# Properties predicted by machine learning for materials that may not exist (not first-principles results)

ML-PBEsol run on Y5Si4 (Pnma), (301) surface finished: vacuum work function = 3.24 eV
ML-r2SCAN+rVV10 with HSE06 band edges run on Fm-3m BaO(100) on Pnma SrZnO2(001) finished: valence-band edge of BaO above that of SrZnO2 = 0.61 eV